Surrogate-model predictions for materials that may not exist (not first-principles results)

BaS (P3221), N on S's site, in the growth that favours it most by ML-r2SCAN+rVV10 with HSE06 band edges (remark: further charges may be stable) -> formation energy with Fermi level in mid gap 1.8 eV
AgBOS (P21), interstitial B, in the growth that favours it most by ML-r2SCAN with HSE06 band edges (remark: further charges may be stable) -> formation energy with Fermi level in mid gap 5.4 eV
CuZn2AlSe4 (I-42m), Cu on Zn's site, in the growth that favours it most by ML-r2SCAN with HSE06 band edges (remark: further charges may be stable) -> formation energy with Fermi level in mid gap -0.1 eV
Sb2P9 (C2/c), Se on P's site, in the growth that favours it most by ML-r2SCAN with HSE06 band edges (remark: further charges may be stable) -> formation energy with Fermi level in mid gap 0.9 eV
AlSb (P6₃mc), Na interstitial, in the growth that favours it most by ML-r2SCAN+rVV10 with HSE06 band edges (remark: further charges may be stable) -> formation energy with Fermi level in mid gap 0.9 eV
La₃CuSnSe₇ (P6₃), substitutional As on the Sn site, in the growth that favours it most by ML-r2SCAN+rVV10 with HSE06 band edges (remark: further charges may be stable) -> formation energy with Fermi level in mid gap 0.6 eV
CdHgS₂ (Pna2₁), substitutional Ga on the Cd site, in the growth that favours it most by ML-r2SCAN with HSE06 band edges (remark: further charges may be stable) -> formation energy with Fermi level in mid gap -0.5 eV
Ba2ScTaS6 (P21/c), interstitial Ba by an ML model of the study of a defect (r2SCAN+rVV10, against HSE06's band edges) (remark: further charges may be stable) -> defect's formation energy in mid-gap, under the growth that favours it 2.5 eV
SrLaMgAsO₆ (R3), substitutional N on the O site by an ML model of the study of a defect (r2SCAN, against HSE06's band edges) (remark: further charges may be stable) -> defect's formation energy in mid-gap, under the growth that favours it 3.3 eV
Ga2SbAs (I-42d), Pb on Ga's site, in the growth that favours it most by ML-r2SCAN+rVV10 with HSE06 band edges (remark: further charges may be stable) -> formation energy with Fermi level in mid gap 1.1 eV
AlP (F4̄3m), substitutional C on the P site, in the growth that favours it most by ML-r2SCAN with HSE06 band edges (remark: further charges may be stable) -> formation energy with Fermi level in mid gap 1.2 eV
Cd₇ZnSe₈ (F4̄3m), substitutional Cu on the Cd site by an ML model of the study of a defect (r2SCAN+rVV10, against HSE06's band edges, with one trapped carrier's self-interaction removed) (remark: further charges may be stable) -> defect's formation energy in mid-gap, under the growth that favours it 0.4 eV